Output of a DFT surrogate for possibly hypothetical materials.

ML-DFT-r2SCAN predicts that tetragonal ZrTaGe2Sb2 (P4mm) has a plasma frequency of 3.32 eV.

ML-DFT-r2SCAN predicts that orthorhombic Ca2OI2 (Ibam) has an electronic permittivity by r2SCAN of 3.82.

ML-DFT-r2SCAN predicts that a tetragonal Hf2MgSi2(211) slab (P4/mbm) has an adsorption energy of F by r2SCAN of -2.83 eV.

ML-r2SCAN with HSE06's shift predicts that a-Ge26Sb18Se56 (remark: a learned potential made the glass; this method failed a lab check) has a predicted Tauc gap of 1.17 eV.

an ML model of a dielectric-dependent hybrid + SOC predicts that the interface of β-Al0.5In0.25Ga1.25O3 with β-AlIn0.5Ga0.5O3, coherently strained to (010)-oriented β-Al0.75In0.25GaO3 (remark: this method failed a lab check) has a hole barrier from the first layer into the second of 0.14 eV.

ML-r2SCAN+rVV10 gives Mg (0001) on B-terminated AlB2 (0001) (remark: this method failed a lab check) a work of separation of 2.74 J/m².

ML-DFT-r2SCAN gives the (311) surface of MgIr2 (Fd-3m) a surface energy of 1.96 J/m2.

ML-r2SCAN with HSE06 band edges gives a Co atom occupying a Be lattice site (Co_Be) in hexagonal BeO (P63mc) (remark: further charges may be stable) a transition level above valence band (0/-1) of 6.49 eV.

ML-r2SCAN+rVV10 predicts that Os (0001) on NiGe (011) (remark: this method failed a lab check) has a work of separation of 3.24 J/m².

ML-DFT-r2SCAN predicts that monoclinic Ba3Si2As4 (C2/c) has a shear modulus of 24.2 GPa.

ML-DFT-r2SCAN gives a neutral O vacancy in Pd3Sn2O10 (Cmm2) (O-rich) a defect formation energy of 1.91 eV.

ML-DFT-r2SCAN predicts that monoclinic Si2Co2GaAl3 (C2/m) has an energy of formation of -0.28 eV/atom.

ML-DFT-r2SCAN gives the Na impurity in Ag at T = 650 K a free energy of segregation to grain boundaries of -0.25 eV.

ML-r2SCAN+rVV10 predicts that Ni (111) on C49-type TiSi2 (111) (remark: this method failed a lab check) has a work of separation of 3.94 J/m².

ML-HSE06 + SOC gives Hg0.0625Mg0.9375S/Cd0.125Mg0.875S on GaAs(001) (remark: this method failed a lab check) a hole barrier from the first layer into the second of 0.08 eV.

ML-r2SCAN+rVV10 predicts that HgCd2Se3 (Cc) has a mean lattice thermal conductivity with one isotope of each element at 300 K by the Boltzmann equation in r2SCAN of 0.72 W/(m K).

ML-HSE06+D3 gives rhombohedral Mg2ZrCd2Te5Se4 (R3m) an electronic permittivity of 9.0.

ML-DFT-r2SCAN predicts that orthorhombic Sn3Ni4Si4 (Immm) has an energy of formation of -0.15 eV/atom.

an ML model of a learned potential predicts that amorphous As37Te63 has a density of 5.49 g/cm³.

ML-DFT-r2SCAN predicts that amorphous 89.5SnO2·5.3Ga2O3·5.3ZrO2 (remark: a learned potential made the glass) has a static dielectric constant of 14.7.

ML-DFT-HSE06 gives orthorhombic BiSeBr (Pnma) an electronic permittivity of 8.1.

ML-r2SCAN+rVV10 gives Al3Sc (111) on diamond-type C (110) (remark: this method failed a lab check) a work of separation of 4.09 J/m².

ML-DFT-r2SCAN predicts that monoclinic Cs2Y2PaS6 (Pc) has a predicted band gap of 0.59 eV.

ML-r2SCAN+rVV10 gives amorphous As13Ge9Te78 (remark: a learned potential made the glass) a Young's modulus of 19.1 GPa.